Estimated by a model fitted to DFT

{"compound": "monoclinic Ga2O3", "system": "lanthanum-scandium pair (La_Ga–Sc_Ga)", "method": "ML-estimated hybrid DFT (HSE06)", "remark": "shallow levels aren't counted", "E(1+/0) - E_VBM [eV]": 0.58}
{"compound": "antiferrodistortive SrTiO3", "system": "iron-tungsten pair (Fe_Ti–W_Ti)", "method": "ML-predicted hybrid DFT (HSE06)", "remark": "shallow levels aren't counted", "E(1+/0) - E_VBM [eV]": 2.95}
{"compound": "α-Al2O3", "space_group": "R-3c", "system": "Si on Al's site next to interstitial N", "method": "surrogate hybrid DFT (HSE06)", "remark": "shallow levels aren't counted", "E(4+/3+) - E_VBM [eV]": 0.06}
{"compound": "zircon-type HfSiO4", "system": "germanium-rhenium pair (Ge_Hf–Re_Si)", "method": "surrogate hybrid DFT (HSE06)", "remark": "shallow levels aren't counted", "E(2+/1+) - E_VBM [eV]": 2.7}
{"compound": "monoclinic HfO2", "space_group": "P21/c", "system": "La on Hf's site next to Te on O's site", "method": "estimated hybrid DFT (HSE06)", "remark": "shallow levels aren't counted", "E(5+/3+) - E_VBM [eV]": 1.06}
{"compound": "wurtzite AlN", "space_group": "#186", "system": "arsenic-hafnium pair (As_N–Hf_Al)", "method": "ML-estimated hybrid DFT (HSE06)", "remark": "shallow levels aren't counted", "E(1+/0) - E_VBM [eV]": 4.57}
{"compound": "wurtzite GaN", "space_group": "#186", "system": "beryllium-chromium pair (Be_Ga–Cr_i)", "method": "ML-predicted hybrid DFT (HSE06)", "remark": "shallow levels aren't counted", "E(1+/0) - E_VBM [eV]": 2.41}
{"compound": "alpha-quartz GeO2", "space_group": "#152", "system": "gallium-iron pair (Ga_Ge–Fe_i)", "method": "ML-hybrid DFT (HSE06)", "remark": "shallow levels aren't counted", "E(0/1-) - E_VBM [eV]": 4.71}
{"compound": "β-Si3N4", "space_group": "P63/m", "system": "Sn on Si's site next to a vacancy of N", "method": "ML-predicted hybrid DFT (HSE06)", "remark": "shallow levels aren't counted", "E(0/1-) - E_VBM [eV]": 2.73}
{"compound": "alpha-quartz SiO2", "space_group": "#154", "system": "germanium-zinc pair (Ge_Si–Zn_Si)", "method": "ML-predicted hybrid DFT (HSE06)", "remark": "shallow levels aren't counted", "E(1-/2-) - E_VBM [eV]": 2.82}
{"compound": "4H-SiC", "system": "magnesium-zinc pair (Mg_Si–Zn_Si)", "method": "ML-estimated hybrid DFT (HSE06)", "remark": "shallow levels aren't counted", "E(3-/4-) - E_VBM [eV]": 2.58}
{"compound": "monoclinic ZrO2", "space_group": "P21/c", "system": "Mg on Zr's site next to interstitial O", "method": "ML-hybrid DFT (HSE06)", "remark": "shallow levels aren't counted", "E(0/2-) - E_VBM [eV]": 1.75}
{"compound": "bixbyite In2O3", "space_group": "Ia-3", "system": "Cl on O's site next to a vacancy of In", "method": "ML-predicted hybrid DFT (HSE06)", "remark": "shallow levels aren't counted", "E(0/2-) - E_VBM [eV]": 1.79}
{"compound": "cubic Y2O3", "system": "tin-hydrogen pair (Sn_Y–H_i)", "method": "ML-predicted hybrid DFT (HSE06)", "remark": "shallow levels aren't counted", "E(2+/0) - E_VBM [eV]": 3.04}
{"compound": "cubic BN", "space_group": "#216", "system": "phosphorus-potassium pair (P_B–K_i)", "method": "surrogate hybrid DFT (HSE06)", "remark": "shallow levels aren't counted", "E(1+/1-) - E_VBM [eV]": 4.65}
{"compound": "diamond cubic Si", "space_group": "#227", "system": "sodium-tellurium pair (Na_Si–Te_Si)", "method": "ML-hybrid DFT (HSE06)", "remark": "shallow levels aren't counted", "E(1+/0) - E_VBM [eV]": 0.82}
{"compound": "Ge-I", "system": "aluminum-sodium pair (Al_Ge–Na_Ge)", "method": "ML-estimated hybrid DFT (HSE06)", "remark": "shallow levels aren't counted", "E(0/2-) - E_VBM [eV]": 0.3}
{"compound": "rutile SnO2", "system": "beryllium-zinc pair (Be_Sn–Zn_Sn)", "method": "ML-estimated hybrid DFT (HSE06)", "remark": "shallow levels aren't counted", "E(0/1-) - E_VBM [eV]": 1.19}
{"compound": "bromellite (BeO)", "system": "fluorine-titanium pair (F_O–Ti_Be)", "method": "ML-hybrid DFT (HSE06)", "remark": "shallow levels aren't counted", "E(3+/2+) - E_VBM [eV]": 2.95}
{"compound": "zinc-blende GaAs", "space_group": "F-43m", "system": "Cl on As's site next to Te on As's site", "method": "estimated hybrid DFT (HSE06)", "remark": "shallow levels aren't counted", "E(3+/1+) - E_VBM [eV]": 0.62}
{"compound": "zinc-blende ZnS", "system": "rhenium-chromium pair (Re_Zn–Cr_i)", "method": "surrogate hybrid DFT (HSE06)", "remark": "shallow levels aren't counted", "E(3+/2+) - E_VBM [eV]": 0.37}
{"compound": "sinoite (Si2N2O)", "system": "niobium-selenium pair (Nb_Si–Se_N)", "method": "ML-estimated hybrid DFT (HSE06)", "remark": "shallow levels aren't counted", "E(0/2-) - E_VBM [eV]": 5.69}
{"compound": "cubic CaF2", "space_group": "#225", "system": "carbon-phosphorus pair (C_Ca–P_Ca)", "method": "ML-estimated hybrid DFT (HSE06)", "remark": "shallow levels aren't counted", "E(5+/3+) - E_VBM [eV]": 2.63}
{"compound": "InGaZnO4", "space_group": "P2/m", "system": "La on In's site next to W on In's site, an ordered alloy", "method": "ML-hybrid DFT (HSE06)", "remark": "shallow levels aren't counted", "E(3+/2+) - E_VBM [eV]": 2.07}